Machine-learning estimates, not calculations

monoclinic HfO2, Te_O substitutional defect next to a single Nb atom replacing Hf by ML-predicted HSE06 → energy lowering upon pairing, Nb_Hf(+1) + Te_O(+6) → Nb_Hf–Te_O(+7) -0.94 eV
4H-SiC (space group P63mc), F on C's site next to F on Si's site by surrogate HSE06 → pair binding energy at total charge 0 4.37 eV
α-quartz SiO2, interstitial H next to interstitial K by ML-estimated HSE06 → neutral binding energy 4.64 eV